Estimates, from a fitted model

Columns: ML-estimated shear modulus G [gigapascals]; ML-estimated coefficient of thermal conductivity [W/(m K)]; ML-estimated formation enthalpy [eV/atom]
Li5SnAs3, 30.9, 2.89, -0.64
BeSiAs₂, 60, 63, -0.29
GaW, 99, 21.3, -0.03
Fe₂.₉₂₅Cd₀.₀₈₁Mg₀.₀₆₅₆Ca₀.₀₀₃₅Al₁.₉Si₃O₁₂, 92, 4.15, -2.7
EuSc₀.₉Fe₀.₁O₃ (space group Pnma), 80, 4.30, -3.6
EuGa6, 30.3, 8.5, -0.36
Ti₀.₈₈₅Cr₀.₁₀₀₈Sb₀.₀₁₁₂O₀.₀₀₁₈, 44.3, 7.6, -0.04
Rb₀.₈Te₀.₂Br, 6.1, 0.491, -1.6
CaV₂N, 71, 18.7, -0.8
GaSi₀.₀₃As₀.₉₇ (space group F-43m), 45.6, 20.5, -0.40
Ca₃Ga, 13.7, 7.0, -0.31
ScRh₃B₀.₄₃C₀.₅₇, 92, 19.0, -0.70
Mn₂SiTe₄, 15.8, 1.40, -0.39
SiPt₄, 72, 24.2, -0.40
AgAsF₆, 7.1, 1.07, -2.0
K₂Ba₄CoP, 3.88, 0.92, -0.36